Machine-learning estimates for materials that may not exist (not calculations)

ML-DFT-HSE06 run on orthorhombic SnSrAs2 [Fdd2, no. 43], As vacancy (remark: further charges may be stable) finished: transition level ε(0/−) measured from the VBM = 0.7 eV
ML-DFT-HSE06 run on La2MgGeO6 [R-3], P on O's site (remark: further charges may be stable) finished: transition level ε(0/−) measured from the VBM = 3.1 eV
ML-DFT-HSE06 run on cubic Sm2C3O9 [I213, no. 199], O vacancy (remark: further charges may be stable; 4f levels left out) finished: transition level ε(0/−) measured from the VBM = 6.4 eV
ML-DD-RSH-CAM run on HfO(C2O4) [I-4m2], O vacancy (remark: further charges may be stable) finished: transition level ε(0/−) measured from the VBM = 6.1 eV
ML-DD-RSH-CAM run on monoclinic SnZnAsSb [Cc, no. 9], Fe substituting for Zn (remark: further charges may be stable) finished: transition level ε(0/−) measured from the VBM = 0.5 eV
ML-r2SCAN+rVV10 with HSE06 band edges run on zinc-blende MgTe, Li substituting for Mg (remark: further charges may be stable) finished: transition level ε(0/−) measured from the VBM = 0.8 eV
ML-r2SCAN with HSE06 band edges run on CaGa2O4 [P21/c], V on Ga's site (remark: further charges may be stable) finished: transition level ε(0/−) measured from the VBM = 5.0 eV
ML-r2SCAN with HSE06 band edges run on YBO2Se [Cmc21], Si on B's site (remark: further charges may be stable) finished: transition level ε(0/−) measured from the VBM = 1.7 eV
ML-r2SCAN+rVV10 with HSE06 band edges run on CaPbO3 [Pnma], Pb vacancy (remark: further charges may be stable) finished: transition level ε(0/−) measured from the VBM = 1.5 eV
ML-r2SCAN with HSE06 band edges run on MgSi7P2 [I-4m2], Si on Mg's site (remark: further charges may be stable) finished: transition level ε(0/−) measured from the VBM = 1.3 eV
ML-r2SCAN+rVV10 with HSE06 band edges run on CuInSe2 [I-42d], Se on In's site (remark: further charges may be stable) finished: transition level ε(0/−) measured from the VBM = 0.6 eV
ML-r2SCAN with HSE06 band edges run on monoclinic BiY3O3 [C2/m, no. 12], O vacancy (remark: further charges may be stable) finished: transition level ε(0/−) measured from the VBM = 0.3 eV
ML-DFT-HSE06 run on tetragonal ZnCu2SiTe4 [I-42m, no. 121], Cu vacancy (remark: further charges may be stable) finished: transition level ε(0/−) measured from the VBM = 0.0 eV
ML-DFT-HSE06 run on monoclinic TaMg2N3 [C2/m, no. 12], Zn substituting for Ta (remark: further charges may be stable) finished: transition level ε(0/−) measured from the VBM = 0.0 eV
ML-r2SCAN with HSE06 band edges run on monoclinic AlAgGe2O6 [C2/c, no. 15], Br substituting for O (remark: further charges may be stable) finished: transition level ε(0/−) measured from the VBM = 2.5 eV
ML-DFT-HSE06 run on Cu2BeGeS4 [I-42m], Cu on Be's site (remark: further charges may be stable) finished: transition level ε(0/−) measured from the VBM = 0.3 eV
ML-DFT-HSE06 run on In3ScO6 [Ia-3], Al on Sc's site (remark: further charges may be stable) finished: transition level ε(0/−) measured from the VBM = 4.0 eV
ML-DFT-HSE06 run on tetragonal SrS3 [P-421m, no. 113], As substituting for S (remark: further charges may be stable) finished: transition level ε(0/−) measured from the VBM = 1.2 eV
ML-r2SCAN with HSE06 band edges run on tetragonal Zn8TeSe7 [P-4m2, no. 115], F substituting for Se (remark: further charges may be stable) finished: transition level ε(0/−) measured from the VBM = 1.7 eV
ML-r2SCAN with HSE06 band edges run on cubic Ga8SbAs7 [F-43m, no. 216], Mg substituting for Ga (remark: further charges may be stable) finished: transition level ε(0/−) measured from the VBM = 0.0 eV
ML-r2SCAN with HSE06 band edges run on CaAs2O6 [P-31m], C on As's site (remark: further charges may be stable) finished: transition level ε(0/−) measured from the VBM = 2.4 eV
ML-r2SCAN+rVV10 with HSE06 band edges run on Rb2CdCl4 [I4/mmm], Pt on Cd's site (remark: further charges may be stable) finished: transition level ε(0/−) measured from the VBM = 3.7 eV
ML-r2SCAN with HSE06 band edges run on Ba3CuSb2O9 [P63/mmc], O vacancy (remark: further charges may be stable) finished: transition level ε(0/−) measured from the VBM = 2.5 eV
ML-DFT-HSE06 run on triclinic CdZn2La3P3O3 [P1, no. 1], Li substituting for Zn (remark: further charges may be stable) finished: transition level ε(0/−) measured from the VBM = 0.0 eV
ML-r2SCAN+rVV10 with HSE06 band edges run on rhombohedral InBiTe3 [R3m, no. 160], Te antisite on the Bi site (remark: further charges may be stable) finished: transition level ε(0/−) measured from the VBM = 0.5 eV
ML-DFT-HSE06 run on tetragonal Cu2LiPSe4 [I-42m, no. 121], Cu vacancy (remark: further charges may be stable) finished: transition level ε(0/−) measured from the VBM = 0.1 eV
ML-r2SCAN with HSE06 band edges run on trigonal Ru2MgO6 [P-31m, no. 162], Ir substituting for Mg (remark: further charges may be stable) finished: transition level ε(0/−) measured from the VBM = 2.0 eV
ML-r2SCAN+rVV10 with HSE06 band edges run on triclinic CsSbH2F8 [P-1, no. 2], H self-interstitial (remark: further charges may be stable) finished: transition level ε(0/−) measured from the VBM = 5.3 eV
ML-r2SCAN+rVV10 with HSE06 band edges run on monoclinic BaB2Se4 [Cc, no. 9], N substituting for Se (remark: further charges may be stable) finished: transition level ε(0/−) measured from the VBM = 0.9 eV
ML-r2SCAN with HSE06 band edges run on Cs4PbO4 [P-1], interstitial O (remark: further charges may be stable) finished: transition level ε(0/−) measured from the VBM = 2.0 eV
ML-r2SCAN with HSE06 band edges run on ZnSO4 [Cmcm], Cu on Zn's site (remark: further charges may be stable) finished: transition level ε(0/−) measured from the VBM = 3.7 eV
ML-DD-RSH-CAM run on BaCu(BO3)F [P-6], C on O's site (remark: further charges may be stable) finished: transition level ε(0/−) measured from the VBM = 4.0 eV